Please note that all values here are machine-learned estimates of the indicated method's results, not actual calculations or measurements. Some random noise has been added.

For a system consisting of one sodium atom in an interstitial position at the junction of Cr₃Ge and Ge(111) (remark: an idealized interface), the surrogate DFT (r2SCAN) energy of segregation (dopant at the optimal interface site minus dopant in the semiconductor) is -1.7 eV.
[surrogate DFT (r2SCAN)] The interfacial segregation energy (energy at the preferred interface site, taking the semiconductor interior as zero) for an interstitial chlorine atom at the interface of SiGe(110) with an overlayer of GdSi (FeB type) (remark: an idealized interface) is -5.6 eV.
If surrogate DFT (r2SCAN) is used for a single antimony atom replacing Si at the interface between C₄₉-TiSi₂ and SiGe(100) (remark: an idealized interface), the resulting best-site segregation energy (interface minus semiconductor interior) is -1.29 eV.
The surrogate DFT (r2SCAN) value of the segregation energy (negative when the best interface site is more stable than a site inside the semiconductor) for the K (bcc)/Si(111) interface with the N_i defect (remark: an idealized interface) is -1.6 eV.
Question: For substitutional arsenic at the boundary between Si(100) and a film of a-Zr₀.₇La₀.₃O₁.₈₅ (remark: an idealized interface; a learned potential made the glass), what is the segregation energy per atom (most stable interface position minus a position inside the semiconductor) in surrogate DFT (r2SCAN)? Answer: -1.0 eV.
The predicted bulk-to-interface transfer energy (dopant energy at the best interface site minus that in the semiconductor) for indium substituting for Si at the buried interface of Cd-covered Si(111) (remark: an idealized interface), using surrogate DFT (r2SCAN), is -1.20 eV.
For niobium at an interstitial site at the boundary between Si(100) and a film of a-Hf₂La₂O₇ (remark: an idealized interface; a learned potential made the glass), surrogate DFT (r2SCAN) gives the segregation energy (energy change on moving the dopant from inside the semiconductor to its most stable interface site) as -0.1 eV.
